Provenance: each value below was estimated by a machine-learned model emulating the named method, and none was calculated or measured. Some random noise has been added.

Estimated pairing energy (isolated neutral defects minus neutral pair, positive if bound) for P at a site normally held by Si and Br at a site normally held by Si side by side in SiGe, ordered as zinc blende (the real alloy is random) (ML-estimated HSE06): about 1.0 eV.
For a system consisting of Pd(111) bonded to corundum-type In2O3(11-20) with 4.4 C atoms per square nanometre in between (remark: this method failed a lab check: a work of adhesion's change between two substrates), the ML-estimated r2SCAN+rVV10 work of separation after relaxation is 1.79 J/m².
Our ML-estimated r2SCAN+rVV10 estimate of the relaxed work of separation (impurity left on the energetically preferred surface) for the interface between Pd(111) and cubic perovskite-type KTaO3(110) containing 0.82 ML of Mn (remark: this method failed a lab check: a work of adhesion's change between two substrates) is 1.8 J/m2.
For N at a site normally held by Ge directly beside substitutional C on the Ge site in SiGe, ordered as zinc blende (the real alloy is random), we find the ML-estimated HSE06 neutral-pair binding energy to be 0.42 eV.
For the interface between Al(001) and Al2O3(0001) (corundum structure) containing C at 8.2 atoms per nm² (remark: not checked against measurements), the work of separation expected from ML-estimated r2SCAN is 1.21 J/m².
ML-estimated r2SCAN+rVV10 | the Be(0001)/NiSi2(110) (fluorite structure) interface with B at 3.7 atoms per nm² (remark: this method has passed no lab check, and failed one on pairs that react) | relaxed work of separation (impurity left on the energetically preferred surface) | 2.6 J/m²
The neutral complex binding energy for germanium containing substitutional In on the Ge site and interstitial C as nearest neighbours, according to ML-estimated HSE06, is about 0.8 eV.
